Ag2SrSnS4 (I-42m), (102) surface, from the bulk band edges by ML-hybrid DFT (HSE06) => ionization potential 5.40 eV
Cd2 I6 Ni1 (R3̄m) by ML-HSE06+D3 => predicted VBM–CBM gap 2.53 eV